Surrogate-model predictions

compound; functional; remark; separation work [J/m2]
I41/amd Mo2N(001) on P4/mmm BaNb7O9(001); surrogate r2SCAN+rVV10; -; 2.82
I4/mmm Pt2Si(101) on P42/mnm GeO2(100); surrogate r2SCAN+rVV10; this method failed a lab check: work of separation; 0.48
cubic NbC (100)/tetragonal Ag₂BaGeS₄ (001); surrogate r2SCAN+rVV10; this method failed a lab check: work of separation; 0.82
NaCl-type InTe (111)/cubic TaIr₃ (100); surrogate r2SCAN+rVV10; -; 2.53
cubic HgF₂ (110)/tetragonal BaO₂ (001); surrogate r2SCAN+rVV10; -; 0.98
cubic VH₂ (111)/monoclinic MnPS₃ (001); surrogate r2SCAN+rVV10; this method failed a lab check: work of separation; 0.44
rhombohedral RbHoS₂ (0001)/tetragonal K₂PtCl₄ (001); surrogate r2SCAN+rVV10; -; 0.67
bcc Cs (111)/α-W (110); surrogate r2SCAN+rVV10; -; 0.85
cubic Fe (110)/orthorhombic TaNi₃ (010); surrogate r2SCAN+rVV10; -; 4.56
trigonal Ag₂F (101̄0)/cubic V₃Ge (100); surrogate r2SCAN+rVV10; -; 2.86
hexagonal NiSb (101̄1)/orthorhombic KAuO₂ (010); surrogate r2SCAN+rVV10; this method failed a lab check: work of separation; 0.64
orthorhombic Ti₃B₄ (001)/cubic FeCo (110); surrogate r2SCAN+rVV10; -; 4.09